Formula  Symmetry  Functional  Remark  Result
a-SiO$_{2}$/a-HfO$_{2}$ heterostructure with a ternary oxide interlayer of 75 cation% Sn and 25 cation% Ra  -  ML-r²SCAN  a learned potential made the glass; this method failed a lab check; the HfO2 is largely crystalline  ΔV$_{T}$ -0.422 V
rhombohedral ordered Mg$_{0.75}$Cd$_{0.25}$Se  R$\bar{3}$m, no. 166  ML-HSE  -  clamped-ion dielectric permittivity ε(∞) 6.50
trigonal Al2 In4 S9  P$\bar{3}$c1, no. 165  ML-r2SCAN+rVV10  -  directionally averaged lattice thermal conductivity κ$_{l}$ at 300 K for a monoisotopic composition (Peierls–Boltzmann equation, r2SCAN) 2.98 W m-1 K-1
monoclinic Ag2 Ba1 Se1 Si1 Te3  Cm, no. 8  ML-r2SCAN+rVV10  -  electron effective mass 0.30 mₑ
Ibam Ba2ZnBi2(010) on Ia-3 Lu2O3(100)  -  ML-r2SCAN+rVV10  this method failed a lab check  separation work 1.32 J/m²
tetragonal Ge1 In2 Y5  I4/mcm, no. 140  ML-r²SCAN  -  unscreened plasma frequency 1.79 eV
amorphous SbSe (atomic ratio Sb:Se = 55:45)  -  ML-r2SCAN+D3  a learned potential made the glass  estimated E$_{gap}$ (excl. tail states) 1.16 eV
orthorhombic Bi16 P8 S9 Se3  Pnma, no. 62  ML-r2SCAN+rVV10  -  estimated band gap 0.70 eV
SrPd$_{5}$(10$\bar{1}$0) (P6/mmm) covered by MgCl$_{2}$(0001) (P$\bar{3}$m1)  -  ML-r2SCAN+rVV10  this method failed a lab check  separation work 0.46 J/m²
monoclinic Cd1 Hf1 O8 P2  C2/m, no. 12  ML-r²SCAN  -  total (electronic + ionic) dielectric constant 12.4
Nb3Se4 on c-BN(110)  -  ML-r2SCAN with HSE06 band edges  this method failed a lab check  n-type SBH 2.96 eV
CeO$_{2}$(111) (Fm$\bar{3}$m)/CdZnTe$_{2}$(100) (P$\bar{4}$m2) [zincblende (110)] interface  -  ML-r2SCAN+rVV10 with HSE06 band edges  -  valence band discontinuity ΔE$_{v}$ (positive if higher in the film) -2.49 eV
YSi$_{2}$(10$\bar{1}$0) (P6/mmm)/Sr$_{2}$Ta$_{2}$O$_{7}$(010) (Cmcm)  -  ML-r2SCAN+rVV10 with HSE06 band edges  this method failed a lab check  n-type SBH 0.18 eV
amorphous In$_{34.6}$Si$_{3.2}$Zn$_{2}$O$_{60.2}$  -  ML-r²SCAN  a learned potential made the glass  static k value 15.2
Li6SeO6  R-3  ML-r²SCAN  -  modulus of elasticity in shear 50 GPa
Y$_{5}$Sn$_{3}$ on a CdTe(110) substrate  -  ML-r²SCAN  -  specific interfacial energy -0.80 J/m²